Surrogate-model predictions

When Pnma GeSe(001)/Pm-3m K3OI(110) is calculated with estimated r2SCAN+rVV10, the work of separation is 0.3 J/m².
We ran estimated r2SCAN+rVV10 on Cu(111)/C-ended Ti3AlC(111) (remark: this method has passed no lab check, and failed one on pairs that react) and found that its work of separation is 3.4 J/m².
When CoAl(110) on CaWO4(112) (scheelite structure) is calculated with estimated r2SCAN+rVV10 (remark: this method failed a lab check: a work of adhesion's change between two substrates), the work of separation is 0.8 J/m².
When R-3c GaF3(01-12)/P2_1 Te2O5(001) is calculated with estimated r2SCAN+rVV10, the work of separation is 1.6 J/m².
We ran estimated r2SCAN+rVV10 on Ta(110)/Si-ended Mo5Si3(110) (remark: this method has passed no lab check, and failed one on pairs that react) and found that its work of separation is 4.5 J/m².
When Fd-3m LaRh2(110)/I-42d CuInTe2(110) is calculated with estimated r2SCAN+rVV10 (remark: this method failed a lab check: work of separation), the work of separation is 2 J/m².
When Fm-3m Cu(111) on I-42d MgGeP2(110) is calculated with estimated r2SCAN+rVV10 (remark: this method failed a lab check: work of separation), the work of separation is 1.9 J/m².
When CuPd(110) on Hf-ended SrHfO3(010) (orthorhombic perovskite structure) is calculated with estimated r2SCAN+rVV10 (remark: this method failed a lab check: a work of adhesion's change between two substrates), the work of separation is 1.4 J/m².
We ran estimated r2SCAN+rVV10 on P4/mmm Sr2Nb5O9(001)/Fm-3m Co2FeAl(110) and found that its work of separation is 1.8 J/m².
When Fm-3m ThSe(100)/Pnma HfSi(110) is calculated with estimated r2SCAN+rVV10, the work of separation is 1.7 J/m².
When P6_3/m Nb3Se4(11-20)/Pnma PdGe(101) is calculated with estimated r2SCAN+rVV10, the work of separation is 1.2 J/m².
We ran estimated r2SCAN+rVV10 on Cr(110) on TiAl-ended Ti3AlN(001) (antiperovskite structure) (remark: this method has passed no lab check, and failed one on pairs that react) and found that its work of separation is 3.3 J/m².
When CuAu(101) on W2B(101) (CuAl2 structure) is calculated with estimated r2SCAN+rVV10 (remark: this method has passed no lab check, and failed one on pairs that react), the work of separation is 3.5 J/m².
We ran estimated r2SCAN+rVV10 on Fm-3m Co2FeSi(111) on Pm-3n W(111) and found that its work of separation is 6.3 J/m².
We ran estimated r2SCAN+rVV10 on I4/mmm In(110)/P6_3/mmc NbSe2(0001) and found that its work of separation is 0.8 J/m².
We ran estimated r2SCAN+rVV10 on Ni(111) on LaInO3(001) (orthorhombic perovskite structure) (remark: this method failed a lab check: a work of adhesion's change between two substrates) and found that its work of separation is 1.9 J/m².